Rough figures, taken from calculations and perturbed at random

approximate r2SCAN predicts that boron migration by the interstitial mechanism in TiO2 (I41/amd) (anatase, charge +3) has a migration barrier (in all three dimensions) of 0.87 eV.

approximate HSE06 gives Co migration by the interstitial mechanism in GaP (F-43m) (zinc-blende, charge +1, unpaired electrons: 2) an activation energy for migration (in all three dimensions) of 0.93 eV.

approximate r2SCAN predicts that Pt(i)^0 in SiGe (ordered zinc-blende) has a migration barrier (in all three dimensions) of 0.79 eV.

approximate HSE06 gives interstitial S atoms in the +2 charge state in polar orthorhombic HfO2 a migration barrier (along [0 0 1]) of 1.79 eV.

approximate r2SCAN gives Na(i)(+1) in zinc-blende GaSb a rate-limiting migration barrier (in all three dimensions) of 0.66 eV.

approximate r²SCAN predicts that diffusion of Nb-site vanadium via Nb vacancies in Nb has a migration barrier (in all three dimensions) of 0.58 eV.

approximate HSE06 predicts that Mo on interstitial sites carrying total charge +2 in rutile GeO2 (unpaired electrons: 2) has a rate-limiting migration barrier (along [0 0 1]) of 2.11 eV.

approximate r2SCAN predicts that N migration by the vacancy mechanism in AlAs (F-43m) (zinc-blende, on As's site, paired with a vacancy of As, charge -1) has a diffusion barrier (in all three dimensions) of 2.19 eV.

approximate HSE06 predicts that interstitially diffusing F [+1] in LiTaO3 (R3c) (rhombohedral) (remark: The r2SCAN search in 80 sites also met a path whose top is at only about 2.2 eV; At the highest saddle the closed shell isn't the lowest electronic state) has a migration energy (in all three dimensions) of 2.53 eV.

approximate r2SCAN gives Ta on the Mo site paired with a Mo vacancy in Mo (bcc) a migration barrier (in all three dimensions) of 1.59 eV.

approximate HSE06 gives the As interstitial in charge state -1 in SnO (tetragonal) a rate-limiting migration barrier (within the (0 0 1) plane) of 1.06 eV.

approximate r2SCAN gives Co_i carrying total charge +1 in La2O3 (P-3m1) (hexagonal, unpaired electrons: 2) a kinetic barrier to long-range diffusion (within the (0 0 1) plane) of 0.63 eV.

approximate r2SCAN predicts that Zn on Co moving with a neighbouring V_Co in Co (hcp) has a migration barrier (within the (0 0 1) plane) of 0.69 eV.

approximate HSE06 gives C_i, q = -2 in monoclinic ZrO2 a rate-limiting migration barrier (within the (1 0 0) plane) of 2.29 eV.

approximate HSE06 gives mobile interstitial Si with charge 0 in BeO (wurtzite) (remark: The test that the top is a first-order saddle didn't settle) a migration enthalpy (within the (0 0 1) plane) of 0.14 eV.

approximate r2SCAN gives interstitial Mg, q = +2 in rutile SnO2 a long-range migration barrier (along [0 0 1]) of 0.1 eV.

approximate r2SCAN gives N interstitial in charge state 0 in WSe2 (P63/mmc) (bulk 2H, unpaired electrons: 1) a kinetic barrier to long-range diffusion (within the (0 0 1) plane) of 2.32 eV.

approximate HSE06 predicts that Ge_i in the +4 charge state in wurtzite ZnO (remark: In r2SCAN a form with the displaced host atom further from the guest, or the host further rearranged, lies up to 0.5 eV below the lowest compact form) has a migration enthalpy (within the (0 0 1) plane) of 1.74 eV.

approximate HSE06 predicts that In_i(+3) in Sc2O3 (bixbyite) has a migration energy (in all three dimensions) of 2.04 eV.

approximate r2SCAN predicts that vacancy-mediated beryllium diffusion in Y2O3 (Ia-3) (bixbyite, on Y's site, paired with a vacancy of Y, charge -4) (remark: The guest and the vacancy have formal charges of one sign, so they may repel, and be kept together only by the definition) has a migration barrier (in all three dimensions) of 2.42 eV.

approximate r2SCAN predicts that interstitial Al, q = +1 in β-Si3N4 has a long-range migration barrier (along [0 0 1]) of 0.75 eV.

approximate r²SCAN predicts that vanadium migration by the vacancy mechanism in ZrN (Fm-3m) (rock-salt, on Zr's site, paired with a vacancy of Zr) (remark: The lowest form has the vacancy as far from the guest as the definition allows, so they may repel, and be kept together only by the definition) has a migration barrier in all three dimensions of 4.42 eV.

approximate HSE06 gives mobile interstitial F, q = -1 in θ-Al2O3 a migration barrier (along [0 1 0]) of 0.59 eV.

approximate r2SCAN gives the Zn interstitial carrying total charge 0 in zinc-blende GaAs an energy barrier for diffusion (excluding formation) (in all three dimensions) of 1.5 eV.